Estimates for ideal, clean interfaces

Task: estimate the ML-predicted r2SCAN+rVV10 result for cubic LaMg(110)/cubic Pd3Sn(111).
Answer: separation work 2.7 J m-2

Q: What does ML-predicted r2SCAN+rVV10 give for tetragonal MoO2(101)/β-PbF2(111) (remark: this method failed a lab check: work of separation)?
A: The separation work is 1.5 J m-2.

Q: What does ML-predicted r2SCAN+rVV10 give for monoclinic CuAl(11-2)/rhombohedral LiRhO2(10-14) (remark: this method failed a lab check: work of separation)?
A: The separation work is 2.5 J m-2.

Task: estimate the ML-predicted r2SCAN+rVV10 result for hexagonal Sc5Si3(0001)/B2 ErMg(110).
Answer: separation work 2.2 J m-2